{"formula": "BiK3Se3", "sg": "P213", "case": "neutral missing selenium atom, Se-rich", "xc": "ML-r²SCAN+rVV10", "energy of formation [eV]": 2.41}
{"formula": "P42/mnm MnF2(100) on Pm-3m ZrIr3(100)", "xc": "ML-r²SCAN+rVV10", "remark": "this method failed a lab check", "interface separation energy [J/m^2]": 1.88}
{"formula": "P63/mmc Ru(10-10) on R-3m NaErS2(10-14)", "xc": "ML-r²SCAN+rVV10 with HSE06 band edges", "remark": "this method failed a lab check; 4f levels left out", "Schottky barrier Φn [eV]": 0.83}
{"formula": "ordered Ba0.5Ca0.5O", "sg": "Pnma", "xc": "ML-r²SCANh", "total (electronic + ionic) dielectric constant": 17.5}